Output of a DFT surrogate for possibly hypothetical materials (not calculations)

[ML-r²SCAN] Zr14ZnNi2CN4 [P1]: bulk modulus = 148 GPa
[ML-r²SCAN] Ca2Ta6O15(SeO3)2 [C2/m]: bulk modulus = 124 GPa
[ML-r2SCAN+rVV10] Sm2InTe [R-3m]: bulk modulus = 58 GPa
[ML-r²SCAN] RhSF [P4_2/mmc]: bulk modulus = 151 GPa